Machine-learning estimates, not calculations

According to ML-estimated HSE06, the C interstitial in the first coordination shell of a single Cr interstitial in β-Ga2O3 (remark: shallow levels aren't counted) has a ε(+3/+2) referenced to the valence band edge of 1.91 eV.